Estimated by a model fitted to DFT

## diamond cubic Si [Fd-3m], complex formed by an interstitial Fe atom and an interstitial Mn atom
estimated hybrid DFT (HSE06) results
E_bind (isolated defects minus complex) for neutral defects: 0.57 eV

## monoclinic HfO2 [P21/c], Ta on Hf's site next to interstitial Li
ML-hybrid DFT (HSE06) results
E_bind (isolated defects minus complex) for (Ta(Hf)-Liᵢ)•• from Ta(Hf)• + Liᵢ•: -0.13 eV